These calculated values have been blurred a little, so none is exact

| compound | symmetry | case | method | remark | result |
|---|---|---|---|---|---|
| α-quartz SiO2 | P3221 | F on O's site next to Mg on Si's site | approximate HSE06 | - | transition level for 0/-1 relative to the VBM 1.63 eV |
| monoclinic ZrO2 | P21/c | substitutional Y on the Zr site and a vacancy left by a missing O atom on neighbouring sites | approximate HSE06 | - | thermodynamic 0/-1 level above the valence band 4.13 eV |
| θ-Al2O3 | C2/m | vacant O site with F substituting for O as its nearest neighbour | approximate HSE06 | - | +3/+1 level relative to the VBM 3.12 eV |
| rock-salt MgO | - | B_Mg-Sc_Mg complex | approximate HSE06 | - | transition level for +1/0 relative to the VBM 5.67 eV |
| monoclinic HfO2 | - | one Ba atom in place of a host Hf atom and N at a site normally held by O side by side | approximate HSE06 | Ba_Hf–N_O(+4) may not be converged; the host may rearrange around Ba_Hf–N_O(+3); the host may rearrange around Ba_Hf–N_O(+4) | transition level above valence band (+4/+3) -0.02 eV |
| 4H-SiC | P63mc | N atom occupying a C site beside F at a C site | approximate HSE06 | - | E(+2/0) − E_VBM 2.01 eV |
| diamond cubic Si | - | 1NN complex of the Si vacancy with Sb on the Si sublattice | approximate HSE06 | - | ε(+1/0) above the valence band maximum 0.08 eV |
| HfZrO4 | Pc | Si substituting for Hf and Si on the Hf sublattice on neighbouring sites, an ordered alloy | approximate HSE06 | - | E(+1/0) − E_VBM 1.71 eV |
| wurtzite AlN | P63mc | Be on Al's site next to Be on Al's site | approximate HSE06 | - | thermodynamic charge transition level (-1/-2) from the valence band 1.9 eV |